Estimated by a model fitted to DFT

Hf₂S(0001) deposited on Cu₃Au(111) was studied in ML-estimated r²SCAN+rVV10, where its separation work equals 3.78 J/m^2.

Within ML-estimated r²SCAN+rVV10, Ti₃AlC(110) deposited on RbLuSe₂(101̄4) (remark: this method failed a lab check: work of separation) is found to have a separation work of 1.65 J/m^2.

Within ML-estimated r²SCAN+rVV10, TaP(001) deposited on Ti₃Al(202̄1) is found to have a separation work of 4.65 J/m^2.

CoPt(001) deposited on Cr₃C(011) was studied in ML-estimated r²SCAN+rVV10, where its separation work equals 4.88 J/m^2.

RhSi(111) deposited on Sr₂Ru₃O₁₀(100) was studied in ML-estimated r²SCAN+rVV10, where its separation work equals 2.01 J/m^2.

Fe(110) on a VN(110) substrate was studied in ML-estimated r²SCAN+rVV10 (remark: this method has passed no lab check, and failed one on pairs that react), where its ideal work of separation (W_sep) equals 4.24 J/m^2.

Within ML-estimated r²SCAN+rVV10, CuPd(110) on a VSi₂(0001) substrate (remark: this method has passed no lab check, and failed one on pairs that react) is found to have an ideal work of separation (W_sep) of 3.86 J/m^2.

Within ML-estimated r²SCAN+rVV10, ThN(100) deposited on NdSF(001) (remark: this method failed a lab check: work of separation) is found to have a separation work of 1.55 J/m^2.

Within ML-estimated r²SCAN+rVV10, R-3m PdCoO2(01-15) on Fm-3m PaAs(100) is found to have a separation work of 3.44 J/m^2.

Sr₄As₂O(001) deposited on BaHCl(001) was studied in ML-estimated r²SCAN+rVV10, where its separation work equals 0.24 J/m^2.

Within ML-estimated r²SCAN+rVV10, Pbcn Mo2C(010) on P63/mmc LiO(0001) (remark: this method failed a lab check: work of separation) is found to have a separation work of 3.23 J/m^2.

P4/mmm MnIr(110) on P21/m MoTe2(001) was studied in ML-estimated r²SCAN+rVV10, where its separation work equals 1.55 J/m^2.

Within ML-estimated r²SCAN+rVV10, Li(111) deposited on TiGe₂(001) is found to have a separation work of 1.86 J/m^2.

Within ML-estimated r²SCAN+rVV10, YH₂(111) deposited on Pt₃Ge(101) is found to have a separation work of 2.78 J/m^2.

Pt(001) on a VN(110) substrate was studied in ML-estimated r²SCAN+rVV10 (remark: this method has passed no lab check, and failed one on pairs that react), where its ideal work of separation (W_sep) equals 3.53 J/m^2.

Within ML-estimated r²SCAN+rVV10, BaMoO₃(111) deposited on KAgO(101) (remark: this method failed a lab check: work of separation) is found to have a separation work of 1.49 J/m^2.

Sn(100) on a CaTiO₃(100) substrate was studied in ML-estimated r²SCAN+rVV10 (remark: this method failed a lab check: a work of adhesion's change between two substrates), where its ideal work of separation (W_sep) equals 0.57 J/m^2.

Within ML-estimated r²SCAN+rVV10, Ti(101̄0) deposited on In₂Ge₂O₇(110) (remark: this method failed a lab check: work of separation) is found to have a separation work of 4.45 J/m^2.

Ti(0001) deposited on NaHF₂(112̄0) was studied in ML-estimated r²SCAN+rVV10 (remark: this method failed a lab check: work of separation), where its separation work equals 0.91 J/m^2.

Within ML-estimated r²SCAN+rVV10, Fd-3m HfW2(111) on P-31c Ti6O(10-10) is found to have a separation work of 5.32 J/m^2.

Within ML-estimated r²SCAN+rVV10, CdGeAs₂(110) deposited on ThCl₄(101) is found to have a separation work of 0.34 J/m^2.

Within ML-estimated r²SCAN+rVV10, BaMg₂Sb₂(101̄1) deposited on As₂Te₃(001) is found to have a separation work of 0.46 J/m^2.

Fm-3m ScSe(100) on R-3 Pd20Te7(11-20) was studied in ML-estimated r²SCAN+rVV10, where its separation work equals 1.9 J/m^2.

NaInSe₂(101̄4) deposited on tetragonal ZrO₂(001) was studied in ML-estimated r²SCAN+rVV10, where its separation work equals 0.5 J/m^2.